{"compound": "Sr9Ti6Al5Co10Si15", "space_group": "P42/mcm", "method": "ML-r2SCAN", "K/G": 1.4}